crystal & space group & system & theory & E$_{mig}$ [eV] \\
\hline
Li$_2$B$_2$SeTe$_3$ & C2, No. 5 & lithium vacancy hopping, ion charge: 1, path: the easiest & ML-r2SCAN on a learned potential's paths & 0.43 \\
GaBP2 & P-4m2 & B migration by the interstitial mechanism, charge: 3, path: the easiest & ML-r2SCAN on a learned potential's paths & 1.00 \\
Rh$_3$Si$_2$ & P4/mbm, No. 127 & Rh$_{\mathrm{i}}$ migration, path: the easiest & ML-r2SCAN on a learned potential's paths & 0.52 \\
AlMg$_2$AgSe$_4$ & I$\bar{4}$2m, No. 121 & Ag$_{\mathrm{i}}$ migration, ion charge: 1, path: the easiest & ML-r2SCAN on a learned potential's paths & 0.18 \\
NpPaLiO$_6$ & P$\bar{3}$1c, No. 163 & protactinium vacancy hopping, ion charge: 1, path: the easiest & ML-r2SCAN on a learned potential's paths & 3.16 \\
Ti$_4$Ca$_3$BaO$_{12}$ & P4/mmm, No. 123 & barium vacancy hopping, ion charge: 2, path: the easiest & ML-HSE06 on a learned potential's paths & 4.44 \\
C$_{11}$H$_{15}$NO & P$\bar{1}$, No. 2 & nitrogen vacancy hopping, ion charge: 2, path: the easiest & ML-r2SCAN on a learned potential's paths & 1.26 \\
GdTaSe4 & C2/c & Se migration by the vacancy mechanism, charge: -2, path: the easiest & ML-r2SCAN on a learned potential's paths & 1.11 \\
molybdenum monocarbide & P$\bar{6}$m2, No. 187 & carbon vacancy hopping, path: the easiest & ML-r2SCAN on a learned potential's paths & 3.31 \\
CuInSe2 & I-42d & Cu migration by the vacancy mechanism, path: the easiest & ML-r2SCAN on a learned potential's paths & 1.08 \\
barium oxide & P6$_3$mc, No. 186 & Ba$_{\mathrm{i}}$ migration, ion charge: 2, path: the easiest & ML-r2SCAN on a learned potential's paths & 0.34 \\
Sn$_5$PdSr$_{12}$O$_{24}$ & P$\bar{1}$, No. 2 & Sr$_{\mathrm{i}}$ migration, ion charge: 2, path: the easiest & ML-r2SCAN on a learned potential's paths & 0.87 \\
AlMoCa & Pnma, No. 62 & aluminum vacancy hopping, path: the easiest & ML-r2SCAN on a learned potential's paths & 1.21 \\
In$_2$BaO$_4$ & Cmcm, No. 63 & oxygen vacancy hopping, ion charge: -2, path: the easiest & ML-r2SCAN on a learned potential's paths & 0.63 \\
Y6WO12 & R-3 & Y migration by the vacancy mechanism, charge: 3, path: the easiest & ML-r2SCAN on a learned potential's paths & 2.69 \\
BiSb$_3$Se$_6$ & R$\bar{3}$m, No. 166 & Se$_{\mathrm{i}}$ migration, path: the easiest & ML-HSE06 on a learned potential's paths & 0.35 \\